Estimates, from a fitted model

For each compound: ML-estimated bulk modulus [gigapascals]; ML-estimated shear modulus [GPa]; ML-estimated volume per atom V₀ [Å^3]
strontium hexafluorozirconate: 40.7 22.0 16.0
Mg$_{0.93}$Mn$_{0.07}$O$_2$H$_2$: 42.0 36.0 8.2
CaF$_3$Na: 57 31.9 13.8
CuSn$_3$O$_4$: 40.3 26.4 16.6
CdFe$_2$P$_2$: 96 55 14.9
Ta$_4$O: 243 99 15.4
SrTiSiO$_5$: 120 68 12.2
Ca4SiAs2O11: 92 41.4 13.1
AgI$_{0.7}$Br$_{0.3}$O$_3$: 32.9 11.9 16.2
Tl2As (I4/mcm): 35.1 14.0 27
SrZnAsF: 62 34.0 19.3
LiCrSe$_2$: 52 32.9 18.2
NaCo15: 161 71 11.9
Zn$_4$AsAu$_7$: 120 25.3 16.7
Er2Zr2O7: 171 93 13.0
platinum hydride: 215 51 8.8
HoNa3: 11.3 4.17 38
KInO2: 98 53 14.3
Sr$_3$LaRu$_2$O$_9$: 127 46.1 13.9
NaFe$_2$P$_2$: 63 44.6 14.9
rubidium disilicate: 43.0 24.3 17.0
Zr$_3$Cu: 101 41.9 20
GaSb$_{0.9}$P$_{0.1}$: 60 35.1 28